Estimated by a model fitted to DFT

Formula & Space group & Case & Method & Pairing energy (positive means attraction) for neutral pair from neutral constituents [eV] \\
\hline
cubic BAs & F-43m & Ca on B's site next to Ga on B's site & ML-HSE06 & 0.08 \\